Estimates, from a fitted model

ML-estimated thermal conductivity [W/(m K)]:
SnMn2CsF9 is 1.42
Ti0.8Nd0.2O1.885 is 1.89
Cs6Al2InAs5 is 0.65
LuLi2YbF8 is 2.86
Dy2Ga4Se9 is 1.01
Ga3Sr3N5 is 3.97
Tl6SeBr4 is 0.318
SnNa3RbF6 is 0.94
ScTa [Fm-3m] is 27.2
GeI4O12 is 1.49
Ni2Nb2Yb2B8C is 13.8
PtPbNb is 5.8
Mg2Cd3SnS3O16 is 1.88
GaAs0.99N0.01 [F-43m, No. 216] is 21.9
Au3Eu5 is 3.19
V2As is 10.0
CoZr6O2 is 13.1
ordered Rb0.5Na0.5I is 0.95
FBr is 1.32
Sr6Li8AlCoSn8 is 1.12
SiZn2GeSb4 is 6.2
MnLi6Se4 is 3.01
SrFCaSbS3 is 0.99
Cs2TiSeO6 is 1.19
P2PdSn4Zr2 is 10.0
NaMg0.95Be0.05Sb is 2.49
As2Na2Pt is 1.54
ZnGaInS4 is 3.24
InBaK2F7 is 1.16
RbLuS2O8 is 2.10
AgTl3S2 is 0.455
Pt0.3Ir0.7O2 is 64